Y3Co4B4C3 [Pm] by ML-DFT-r2SCAN -> ρ(300 K) 57 μΩ·cm
MgScCuNiPt [I4/mmm] by ML-DFT-r2SCAN -> ρ(300 K) 11.2 μΩ·cm
Zr3Ni2Ga4 [C2/m] by ML-DFT-r2SCAN -> ρ(300 K) 55 μΩ·cm
Ti2FeB2 [P-6m2] by ML-DFT-r2SCAN -> ρ(300 K) 32.1 μΩ·cm
V2RuIr [Cmcm] by ML-DFT-r2SCAN -> ρ(300 K) 40.5 μΩ·cm
CaMg2Ni [I4/mmm] by ML-DFT-r2SCAN -> ρ(300 K) 13.6 μΩ·cm
YTa2Ru2 [Pm] by ML-PBEsol with spin–orbit coupling -> ρ(300 K) 67 μΩ·cm
fcc Th by ML-PBEsol with spin–orbit coupling -> ρ(300 K) 13.0 μΩ·cm
BaMg6Si2 [C2/m] by ML-DFT-r2SCAN -> ρ(300 K) 31.2 μΩ·cm
CuAg2P [Cmcm] by ML-DFT-r2SCAN -> ρ(300 K) 26.8 μΩ·cm
NaNi6Mo2As9 [C2221] by ML-DFT-PBEsol -> ρ(300 K) 63 μΩ·cm
SrRhNi2 [Cmcm] by ML-DFT-r2SCAN -> ρ(300 K) 33.6 μΩ·cm
VCr3B8 [R-3m] by ML-DFT-r2SCAN -> ρ(300 K) 18.8 μΩ·cm
Fe5Ir [Cmmm] by ML-DFT-PBEsol -> ρ(300 K) 12.7 μΩ·cm
YbCo2P2 [I4/mmm] by ML-DFT-PBEsol -> ρ(300 K) 16.1 μΩ·cm
Ba2Rh6P5 [I4/mmm] by ML-DFT-r2SCAN -> ρ(300 K) 30.8 μΩ·cm
ZrCuCd2 [I4/mmm] by ML-DFT-PBEsol -> ρ(300 K) 17.9 μΩ·cm
Na10Ho2Sb11Pb2 [Amm2] by ML-DFT-r2SCAN -> ρ(300 K) 52 μΩ·cm
GaAl2N [P63/mmc] by ML-DFT-r2SCAN -> ρ(300 K) 15.9 μΩ·cm
SrAuGa3 [I4mm] by ML-DFT-r2SCAN -> ρ(300 K) 15.0 μΩ·cm
Ti3Fe3Ge2Si [P-62m] by ML-DFT-r2SCAN -> ρ(300 K) 81 μΩ·cm
Ba3InGe9Bi2 [P4mm] by ML-DFT-r2SCAN -> ρ(300 K) 37.5 μΩ·cm
IrCuAl2 [P4/mmm] by ML-DFT-r2SCAN -> ρ(300 K) 9.6 μΩ·cm
Au2VSb [I4/mcm] by ML-PBEsol with spin–orbit coupling -> ρ(300 K) 73 μΩ·cm